Estimates for ideal, clean interfaces

compound, theory, remark, work of interfacial separation per unit area [J m⁻²]
Pt3Sn(111)/rutile-structured RuO2(100) interface, estimated r2SCAN+rVV10, "this method has passed no lab check, and failed one on pairs that react", 1.5